Estimates from a network trained on simulations for real and hypothetical materials.

ML-r2SCAN+rVV10 run on cesium yttrium calcium bromide CsYCaBr6 in P312, No. 149 finished: predicted band gap = 4.96 eV